A fitted model's guesses for known or invented materials (not simulated directly).

La3FeAlS7 in P6_3 was studied in ML-r2SCAN, where its vibrational free energy (1000 K) equals -367 meV/atom.
Mg5RhY4 in P4/mmm was studied in ML-r2SCAN, where its states at the Fermi level equals 0.667 per eV per atom.